Approximate values from a learned model for known or invented materials (not first-principles results).

ML-HSE06 predicts that DyAlIrO6 [P21] has an electronic contribution to the dielectric constant of 6.21.
ML-r²SCAN predicts that Mg<sub>2</sub>TlCs<sub>2</sub>F<sub>7</sub> [I4/mmm, no. 139] has a rigidity modulus of 23.7 GPa.
ML-r²SCAN gives dicalcium ferrite [Ima2, no. 46] an average linear thermal expansivity at T = 300 K of 10.8 ppm/K.
ML-r²SCAN predicts that Cs3Ti8O8N4 [P-3m1] has a rigidity modulus of 52 GPa.
ML-r²SCAN+D3 predicts that Ga<sub>10</sub>Se<sub>12</sub>S<sub>78</sub> glass (remark: a learned potential made the glass) has a formation energy of -0.07 eV atom⁻¹.
ML-r²SCAN predicts that the (101) surface of cesium orthophosphate [Pnma, no. 62] has an ionization energy of 3.52 eV.
ML-r²SCAN predicts that Ir<sub>3</sub>Zr<sub>2</sub>Ti [P-3m1, no. 164] has a compression modulus of 211 GPa.
ML-r²SCAN+rVV10 with HSE06 band edges gives monolayer WSi2N4 on Ca2N (remark: this method failed a lab check) a Schottky barrier height for electrons of 0.20 eV.
ML-r²SCAN predicts that the YSn<sub>3</sub>–β-Ga<sub>2</sub>O<sub>3</sub>(001) interface has an interfacial energy σ of -1.29 J m⁻².
ML-r²SCAN with HSE06 band edges gives O vacancy in B17O21N3 [P1] (remark: further charges may be stable) a (0/1+) defect level above the top of the valence band of 2.25 eV.
ML-r²SCAN+rVV10 predicts that Ba2Si2Se5 [Pna21] has a hole eff. mass of 2.39 m_0.
ML-r²SCAN+rVV10 predicts that the (101) surface of CsLiO [I4/mmm] (from the bulk band edges) has an ionization energy of 2.22 eV.
ML-r²SCAN+rVV10 predicts that CuGe<sub>2</sub>BP<sub>4</sub> [I-4, no. 82] has a rigidity modulus of 79 GPa.
ML-r²SCAN and r²SCAN+rVV10 gives Hf2N2S [P-3m1] a static relative permittivity of 20.9.
ML-r²SCAN+rVV10 predicts that ZnSi<sub>2</sub>As<sub>2</sub> [P-1, no. 2] has a heat of formation of -0.12 eV atom⁻¹.
ML-r²SCAN+rVV10 with HSE06 band edges predicts that a film of Cu(001) on Mg<sub>2</sub>SiO<sub>4</sub>(100) has a Schottky barrier height for electrons of 3.30 eV.
ML-HSE06 gives the (001) surface of InSbO3 [Pnma] (from the bulk band edges) an ionization energy of 5.91 eV.
ML-HSE06 predicts that Mg2MnHfO6 [R3] has a predicted bandgap of 3.83 eV.
ML-r²SCAN gives TaTi<sub>4</sub>S<sub>8</sub> [R-3m, no. 166] a rigidity modulus of 58 GPa.
ML-r²SCAN gives the (100) surface of K2UO2F4 [C2/m] a surface formation energy of 0.24 J m⁻².
ML-r²SCAN gives NbZr3P2As2 [P3m1] a rigidity modulus of 84 GPa.
ML-r²SCAN with HSE06 band edges predicts that interstitial H in Ba2BiSbO6 [C2/m] (in the growth that favours it most) (remark: further charges may be stable) has a defect formation energy E^f for a mid-gap Fermi level of 1.01 eV.
ML-HSE06 predicts that the (110) surface of CaTiO3 [P4mm] (from the bulk band edges) has an ionization energy of 7.26 eV.
ML-r²SCANh gives VGd<sub>2</sub>O<sub>2</sub>Se<sub>2</sub> [R-3m, no. 166] a predicted bandgap of 2.36 eV.
ML-r²SCAN gives Gd(SeO4)Br [P21/c] (remark: without LO-TO splitting) a top zone-centre optical mode of 944 cm^-1.
ML-r²SCAN predicts that Pt<sub>2</sub>Co<sub>3</sub>La<sub>8</sub> [C2/m, no. 12] has a compression modulus of 34.2 GPa.
ML-r²SCAN gives VAg<sub>3</sub>S<sub>4</sub> [P-43m, no. 215] an electron effective mass of 5.1 m_0.
ML-r²SCAN gives Ru<sub>2</sub>Bi<sub>2</sub>Co<sub>2</sub>Mn<sub>2</sub>Ti<sub>3</sub> [P1, no. 1] a compression modulus of 136 GPa.
ML-r²SCAN+rVV10 gives the (11-2) surface of Sn<sub>12</sub>Mg<sub>2</sub>Ge<sub>14</sub>Se<sub>7</sub>S<sub>21</sub> [Cm, no. 8] a surface formation energy of 0.40 J m⁻².
ML-r²SCAN+U gives CuP2O6 [C2/c] a heat of formation of -2.07 eV atom⁻¹.
ML-r²SCAN gives the ScH<sub>2</sub>–ZnS(001) interface an interfacial energy σ of -0.73 J m⁻².
ML-r²SCAN gives ScNaFr<sub>2</sub>F<sub>6</sub> [Fm-3m, no. 225] an electron effective mass of 12.8 m_0.